Surrogate-model predictions

ML-estimated HSE06 run on InGaZnO4 [P2/m], silicon–magnesium defect pair (Si_Ga–Mg_Ga), an ordered alloy (remark: shallow levels aren't counted) finished: (+1/0) thermodynamic transition level above the valence band edge = 0.15 eV
ML-estimated HSE06 run on rhombohedral LaAlO3 [R-3c], aluminum–tantalum defect pair (Al_i–Ta_Al) finished: binding energy (EF = Ev + Eg/2, positive means attraction) = -0.92 eV
surrogate HSE06 run on SiC [P63mc], Na migration by the vacancy mechanism, 4H, on Si's site, paired with a vacancy of Si, charge -2 finished: migration barrier = 3.76 eV
estimated HSE06 run on wurtzite AlN [P63mc], P on Al's site next to interstitial N (remark: shallow levels aren't counted) finished: (+2/+1) thermodynamic transition level above the valence band edge = 0.88 eV
ML-estimated HSE06 run on cubic GaSb, nickel–lutetium defect pair (Ni_Ga–Lu_Ga) (remark: shallow levels aren't counted) finished: (0/−1) thermodynamic transition level above the valence band edge = 0.03 eV
estimated HSE06 run on zinc-blende SiGe [F-43m], As on Ge's site next to a vacancy of Ge, an ordered alloy finished: binding energy (As_Ge^+1 + Va_Ge^-3 -> (As_Ge-Va_Ge)^-2, positive means attraction) = 1.13 eV
ML-HSE06 run on hexagonal BN, fluorine–tin defect pair (F_i–Sn_B) finished: binding energy (Sn_B^0 + F_i^-1 -> (Sn_B-F_i)^-1, positive means attraction) = 1.14 eV
surrogate HSE06 run on 2H-WSe2 [P63/mmc], tellurium–magnesium defect pair (Te_Se–Mg_W) (remark: shallow levels aren't counted) finished: (−1/−2) thermodynamic transition level above the valence band edge = 0.84 eV